# Machine-learning estimates for known or invented materials (not calculations)

[ML-r²SCAN] Cu4ScLa2Ge3 (P-4m2): shear modulus G = 47.8 GPa
[ML-r²SCAN] Mo2Hf2N (P4/mmm): shear modulus G = 111 GPa
[ML-r²SCAN] Ca2Ba2O3 (Pmm2): shear modulus G = 19.3 GPa
[ML-r2SCAN+D4] YS3 (Cmcm): shear modulus G = 28.6 GPa